At the ML-r2SCAN meta-GGA level, SmGe2Ga3 (P6/mmm) (remark: 4f levels left out) shows an estimated VBM–CBM gap of 0.0 eV. At the ML-r2SCAN meta-GGA level, amorphous Si0.72Al0.28O1.86 (remark: a learned potential made the glass) shows an estimated band gap Eg including band-tail states of 4.9 eV. According to ML-r2SCAN+rVV10, C21H16NOP (P-1) has a me* of 7 m_e. According to ML-r2SCAN+rVV10 with HSE06 band edges, Os(0001)/monolayer SnSe2 (remark: this method failed a lab check) has a φBn of 0.3 eV. At the ML-r2SCAN meta-GGA level, a (100) slab of SrMg2N2 (C2/m) shows a surface formation energy of 0.9 J/m^2. According to ML-r2SCAN meta-GGA, the a-ZrO2/Ru3Be interface, with 2 O/nm² at the interface (remark: a learned potential made the glass) has an unrelaxed work of separation of 2.6 J/m^2. At the ML-BEEF-vdW, on RPBE's structures level, a (112) slab of PbSi3 (P-4m2) shows a ΔE_ads of H* (DFT, BEEF-vdW) of -0.5 eV. According to ML-r2SCAN meta-GGA, a (201) slab of FeRhSiO5 (Pbam) has a surface formation energy of 1.4 J/m^2. According to ML-r2SCAN with HSE06's shift, amorphous Bi0.39Zr0.33Al0.28O1.665 (remark: a learned potential made the glass; this method failed a lab check) has an estimated Tauc gap of 3.7 eV. At the ML-r2SCAN+rVV10 with HSE06 band edges level, Ag(001) deposited on SrSnO3(001) shows a φBn of 0.4 eV. At the ML-r2SCAN+D3 level, amorphous Ge22Te78 (remark: a learned potential made the glass) shows an energy of formation (E_form) of 0.1 eV/atom. According to ML-r2SCAN on a learned potential's paths, germanium vacancy diffusion in niobium digermanide (Cmcm) (path: the easiest) has a migration barrier Em of 0.3 eV.